crystal  symmetry  case  theory  remark  result
lithium orthotantalate  I4/mmm  H interstitial defect  ML-DFT-HSE06  further charges may be stable  charge-state transition level (1+/0) referenced to the VBM 3.80 eV
Mo3Al2C(110) (P4132)/Pb(110) (Fd-3m) stack, fit 2  -  -  ML-r2SCAN+rVV10 with HSE06 band edges  this method failed a lab check  n-type SBH 0.15 eV
junction between AlSb and In0.5Al0.125Ga0.375As0.125Sb0.875 grown on InAs(110)  -  -  ML-HSE06 with spin–orbit coupling  this method failed a lab check  CBO (In0.5Al0.125Ga0.375As0.125Sb0.875 − AlSb) -0.47 eV
NaMg2InSe4  I-42m  (110) surface  ML-r2SCAN+rVV10  -  surface formation energy 0.54 J m-2
Ta4CuPtO12  R-3m  -  ML-DFT-r2SCAN  -  estimated E_g 0.00 eV
Ca(OH)I  C2/m  -  ML-r2SCAN+rVV10  -  electron effective mass 0.43 m_0
amorphous Al3As75Se22  -  -  ML-r2SCAN+rVV10  a learned potential made the glass  ΔE_f 0.02 eV atom⁻¹
NiLa3/a-HfSiO4  -  -  ML-DFT-r2SCAN  a learned potential made the glass; this method failed a lab check  eWF 3.70 eV
junction between Si0.25Ge0.75 and Si0.28125Ge0.71875 grown on Si0.03125Ge0.96875(110)  -  -  ML-HSE06 with spin–orbit coupling  this method failed a lab check  VBO (Si0.25Ge0.75 − Si0.28125Ge0.71875) 0.02 eV
rubidium silver oxide RbAgO4  P212121  O-site N  ML-r2SCAN+rVV10 with HSE06 band edges  further charges may be stable  charge-state transition level (0/1-) referenced to the VBM 2.51 eV
potassium europium tungsten oxide KEuW2O8  C2/c  W and K on each other's sites, charge: 0  ML-DFT-r2SCAN  -  ΔE for site exchange of a nearby atom pair 5.34 eV
Os3Ta/a-Al2O3  -  -  ML-DFT-r2SCAN  a learned potential made the glass  unrelaxed W_ad 2.35 J m-2
intermetallic TaFeIrZn(310) surface  F-43m  -  ML-DFT-r2SCAN  -  r2SCAN E_ad(CO) -2.36 eV
copper tungsten oxide CuWO3  Cmmm  -  ML-DFT-HSE06  -  estimated E_g 0.00 eV
junction between Hg0.0625Zn0.0625Mg0.875Te and Hg0.25Cd0.75S0.0625Te0.9375 grown on CdTe(110)  -  -  ML-HSE06 with spin–orbit coupling  this method failed a lab check  VBO (Hg0.0625Zn0.0625Mg0.875Te − Hg0.25Cd0.75S0.0625Te0.9375) -0.63 eV
tellurium monoxide  P-62m  O vacancy migration, path: the easiest  ML-r2SCAN on a learned potential's paths  -  migration energy 0.54 eV